# Surrogate-model predictions for real and hypothetical materials

With ML-r2SCAN+rVV10, we obtain for a-As$_{0.43}$Se$_{0.32}$Sn$_{0.25}$ (remark: a learned potential made the glass) a formation energy E$_{f}$ of -0.1 eV per atom.
Calculations on Ni$_{7}$NbW$_{8}$O$_{32}$ (No. 1) with ML-r2SCAN meta-GGA yield a ΔH$_{f}$ of -2.0 eV per atom.